Predictions of a model fitted to DFT for real and hypothetical materials (not first-principles results).

We ran ML-r²SCAN+rVV10 on TeS2 [C2] and found that its shear modulus of elasticity is 10.4 GPa. We ran ML-r²SCAN on In3Sr3N5 [C2/c] and found that its shear modulus of elasticity is 38.5 GPa.